Compound  Space group  Case  Functional  Remark  Result
trigonal Al2Ge2O7  P-31m  -  ML-r²SCAN  -  hole mass 3 m_e
rhombohedral Ba2SrWO6  R-3  hydrogen interstitial  ML-r²SCAN with HSE06 band edges  further charges may be stable  transition level above valence band (+1/0) 3.8 eV
TiTe on SiGe(110)  -  -  ML-r²SCAN  -  interface energy 0.6 J/m²
ScS(100) (Fm-3m)/AgTcO4(001) (I4_1/a)  -  -  ML-r²SCAN+rVV10 with HSE06 band edges  this method failed a lab check  electron barrier 0.2 eV